Machine-learning estimates for known or invented materials (not calculations)

We ran ML-r2SCAN+rVV10 on a tetragonal Bi2O2Se (103)/perovskite GdGaO3 (100) stack (remark: this method failed a lab check) and found that its separation work is 1.2 J/m².

When an orthorhombic In4Se3 (010)/cubic RuAl (111) stack is calculated with ML-r2SCAN+rVV10 (remark: this method failed a lab check), the separation work is 2.5 J/m².

We ran ML-r2SCAN+rVV10 on a C15 PrMg2 (111)/cubic GaSb (110) stack (remark: this method failed a lab check) and found that its separation work is 1.8 J/m².

We ran ML-r2SCAN+rVV10 on I41/amd Sn(100) on F-43m ZnS(110), fit 3 (remark: this method failed a lab check) and found that its separation work is 0.4 J/m².

We ran ML-r2SCAN+rVV10 on P213 RuSi(100) on Fm-3m RbH(100) (remark: this method failed a lab check) and found that its separation work is 1.3 J/m².

When an orthorhombic OsP2 (001)/cubic KHgF3 (100) stack is calculated with ML-r2SCAN+rVV10 (remark: this method failed a lab check), the separation work is 2.5 J/m².

When a hexagonal ZnO (0001)B/monoclinic HfS3 (001) stack is calculated with ML-r2SCAN+rVV10 (remark: this method failed a lab check), the separation work is 0.5 J/m².

We ran ML-r2SCAN+rVV10 on a cubic CaTe (100)/tetragonal SnF4 (001) stack (remark: this method failed a lab check) and found that its separation work is 0.6 J/m².

When a 1T-PdTe2 (0001)/tetragonal LaCuOS (102) stack, fit 3 is calculated with ML-r2SCAN+rVV10 (remark: this method failed a lab check), the separation work is 0.6 J/m².

We ran ML-r2SCAN+rVV10 on Fm-3m AgBr(110) on P4mm BaTiO3(100) (remark: this method failed a lab check) and found that its separation work is 0.8 J/m².

When a cubic YH2 (110)/hexagonal NbAu2 (10-10) stack is calculated with ML-r2SCAN+rVV10 (remark: this method failed a lab check), the separation work is 2.8 J/m².

When a tetragonal PbClF (001)/hexagonal SrAgP (0001) stack is calculated with ML-r2SCAN+rVV10 (remark: this method failed a lab check), the separation work is 0.5 J/m².